Estimates from a network trained on simulations for known or invented materials:

According to ML-r2SCAN+rVV10, CuLi4 (space group C2/m) has a predicted band gap of 0.0 eV.